Approximate values: calculated results with some random noise added.

In the approximate PBE0 description of a defect pair of Mo on the In site and an interstitial H atom in bixbyite In$_2$O$_3$ (Ia$\bar{3}$, No. 206), the pairing energy for Mo$_{\mathrm{In}}^{•••}$ + H$_{\mathrm{i}}^{•}$ → (Mo$_{\mathrm{In}}$-H$_{\mathrm{i}}$)$^{••••}$ (positive if bound) is -0.88 eV.
System: a defect pair of a Hf vacancy defect and an interstitial Li atom in monoclinic HfO$_2$ (P2$_1$/c, No. 14) (remark: the host may rearrange around v_Hf(-2)); functional: approximate r²SCAN; pairing energy for Vac$_{\mathrm{Hf}}$′′ + Li$_{\mathrm{i}}^{•}$ → (Vac$_{\mathrm{Hf}}$-Li$_{\mathrm{i}}$)′ (positive if bound): 3.44 eV.
Result for Al on Si's site next to interstitial C in diamond cubic Si (Fd-3m) (remark: Al_Si–C_i(+1) can rearrange into a lower defect; Al_Si–C_i can rearrange into a lower defect), approximate HSE06 level, pairing energy for Fermi energy at the valence band edge (positive if bound): about 1.36 eV.
In approximate r²SCAN, the pairing energy for B$_{\mathrm{Si}}$′ + C$_{\mathrm{O}}$′ → (B$_{\mathrm{Si}}$-C$_{\mathrm{O}}$)′′ (positive if bound) associated with B on Si's site next to C on O's site in α-quartz SiO2 (P3221) is about -0.94 eV.
The pairing energy for Sb$_{\mathrm{Si}}^{•}$ + Vac$_{\mathrm{Si}}^{×}$ → (Sb$_{\mathrm{Si}}$-Vac$_{\mathrm{Si}}$)$^{•}$ (positive if bound) obtained with approximate r²SCAN for a defect pair of Sb on the Si site and a Si vacancy defect in zinc-blende SiGe (F$\bar{4}$3m, No. 216, alloy in an ordered configuration) (remark: Sb_Si–v_Si(+1) can rearrange into a lower defect; Sb_Si–v_Si can rearrange into a lower defect) is about 0.44 eV.
What does approximate HSE06 give for the pairing energy for Mg$_{\mathrm{Ga}}$′ + Vac$_{\mathrm{As}}^{•}$ → (Mg$_{\mathrm{Ga}}$-Vac$_{\mathrm{As}}$)$^{×}$ (positive if bound) of a defect pair of Mg on the Ga site and an As vacancy defect in As1 Ga1 (remark: v_As can rearrange into a lower defect)? about 0.9 eV.
The approximate HSE06 value of the pairing energy for S$_{\mathrm{Ge}}^{•}$ + Vac$_{\mathrm{Ge}}$′′ → (S$_{\mathrm{Ge}}$-Vac$_{\mathrm{Ge}}$)′ (positive if bound) for the S–vacancy pair in Ge is about 1.9 eV.
Modelling a defect pair of Ta on the W site and a Se vacancy defect in 2H-WSe$_2$ with approximate HSE06, one finds that the pairing energy for Fermi energy at the conduction band edge (positive if bound) is -0.6 eV.
As for an oxygen divacancy in alpha-Al$_2$O$_3$ (R$\bar{3}$c, No. 167) (remark: v_O–v_O(-4) may not be converged; the host may rearrange around v_O–v_O(-4)), the pairing energy for Vac$_{\mathrm{O}}$′′ + Vac$_{\mathrm{O}}$′′ → (Vac$_{\mathrm{O}}$-Vac$_{\mathrm{O}}$)′′′′ (positive if bound) with approximate HSE06 comes out at about 1.0 eV.
Here the pairing energy for Ga$_{\mathrm{As}}$′ + O$_{\mathrm{As}}^{•}$ → (Ga$_{\mathrm{As}}$-O$_{\mathrm{As}}$)$^{×}$ (positive if bound) for a defect pair of Ga on the As site and O on the As site in As1 Ga1 is given by approximate HSE06 as about 0.7 eV.
For Ga on Si's site next to S on Si's site in diamond cubic Si (Fd-3m), approximate HSE06 gives the pairing energy for Ga$_{\mathrm{Si}}$′ + S$_{\mathrm{Si}}^{•}$ → (Ga$_{\mathrm{Si}}$-S$_{\mathrm{Si}}$)$^{×}$ (positive if bound) as 1.78 eV.
With exchange and correlation described by approximate HSE06, the pairing energy for Mg$_{\mathrm{Si}}$′ + Vac$_{\mathrm{C}}^{••}$ → (Mg$_{\mathrm{Si}}$-Vac$_{\mathrm{C}}$)$^{•}$ (positive if bound) for Mg on Si's site next to a vacancy of C in 4H-SiC (P63mc) is about 2.65 eV.
